Machine-learning estimates, not calculations

## P-421c Pd4S(100) on Fm-3m SrCl2(111)
estimated r2SCAN+rVV10 results
remark: this method failed a lab check: work of separation
interfacial work of separation: 0.66 J m⁻²

## cubic Ni (110)/hexagonal CuS (0001) interface
estimated r2SCAN+rVV10 results
interfacial work of separation: 2.87 J m⁻²

## cubic HfC (100)/orthorhombic NiB (010) interface
estimated r2SCAN+rVV10 results
interfacial work of separation: 2.53 J m⁻²

## CaO (110) (rock salt type)/CoAl (110) interface
estimated r2SCAN+rVV10 results
remark: this method failed a lab check: a work of adhesion's change between two substrates
interfacial work of separation: 1.52 J m⁻²

## rhombohedral Bi2Se3 (0001)/trigonal Ag2BaS2 (0001) interface
estimated r2SCAN+rVV10 results
interfacial work of separation: 0.55 J m⁻²

## rhombohedral KTbS2 (10-14)/tetragonal SnO2 (101) interface
estimated r2SCAN+rVV10 results
interfacial work of separation: 0.83 J m⁻²

## hexagonal C (0001)/hexagonal MnTe (10-12) interface
estimated r2SCAN+rVV10 results
remark: this method failed a lab check: work of separation
interfacial work of separation: 0.29 J m⁻²

## Fm-3m YH2(111) on Fd-3m SrPd2(111)
estimated r2SCAN+rVV10 results
interfacial work of separation: 1.5 J m⁻²